Values estimated by a neural network for known or invented materials (not simulated directly).

Q: What does ML-r2SCAN, quasi-harmonic to first order give for cubic Cu4 Hg1 Y1 in F-43m, no. 216?
A: The mean linear thermal expansion at 300 K by r2SCAN is 16.0 10⁻⁶/K.

Task: estimate the ML-r2SCAN, quasi-harmonic to first order result for columbite-(Mn) (manganese(II) niobate).
Answer: mean linear thermal expansion at 300 K by r2SCAN 6.4 10⁻⁶/K

Task: estimate the ML-r2SCAN result for orthorhombic indium trifluoride in Cmcm, no. 63.
Answer: mean linear thermal expansion at 300 K 16.1 ppm/K

Q: What does ML-r2SCAN, quasi-harmonic to first order give for tetragonal Hf3 N4 Sc1 in I41md, no. 109?
A: The mean linear thermal expansion at 300 K by r2SCAN is 6.4 10⁻⁶/K.

Q: What does ML-r2SCAN+rVV10 give for cubic As3 La4 in I-43d, no. 220?
A: The mean linear thermal expansion at 300 K is 11.6 ppm/K.

Task: estimate the ML-r2SCAN+U result for tetragonal Fe1 S2 Sr1 in P-421m, no. 113.
Answer: mean linear thermal expansion at 300 K 12.4 ppm/K

Task: estimate the ML-r2SCAN result for cubic Ni3 Ti1 in Pm-3m, no. 221.
Answer: mean linear thermal expansion at 300 K 9.9 ppm/K

Task: estimate the ML-r2SCAN, quasi-harmonic to first order result for LaV7P5 in I-4m2.
Answer: mean linear thermal expansion at 300 K by r2SCAN 8.6 10⁻⁶/K

Q: What does ML-r2SCAN+U give for ZnMgO2 in Cmcm?
A: The mean linear thermal expansion at 300 K is 7.2 ppm/K.

Task: estimate the ML-r2SCAN result for hexagonal Ag1 La2 O2 P1 in P63/mmc, no. 194.
Answer: mean linear thermal expansion at 300 K 11.0 ppm/K

Task: estimate the ML-r2SCAN, quasi-harmonic to first order result for rhombohedral Ba1 O14 Te4 Tl6 in R-3, no. 148.
Answer: mean linear thermal expansion at 300 K by r2SCAN 19.0 10⁻⁶/K

Task: estimate the ML-r2SCAN, quasi-harmonic to first order result for tetragonal ordered GaSb0.5P0.5 in I-42d, no. 122.
Answer: mean linear thermal expansion at 300 K by r2SCAN 6.6 10⁻⁶/K

Task: estimate the ML-r2SCAN result for Zr2MnC in P63/mmc.
Answer: mean linear thermal expansion at 300 K 7.1 ppm/K

Task: estimate the ML-r2SCAN+rVV10, quasi-harmonic to first order result for monoclinic As2 Li4 Zn1 in Cc, no. 9.
Answer: mean linear thermal expansion at 300 K by r2SCAN 24.3 10⁻⁶/K

Task: estimate the ML-r2SCAN, quasi-harmonic to first order result for orthorhombic hafnium diphosphide in Pnma, no. 62.
Answer: mean linear thermal expansion at 300 K by r2SCAN 9.0 10⁻⁶/K

Task: estimate the ML-r2SCAN, quasi-harmonic to first order result for orthorhombic Lu4 Se5 Te5 Zr2 in Cmc21, no. 36.
Answer: mean linear thermal expansion at 300 K by r2SCAN 11.1 10⁻⁶/K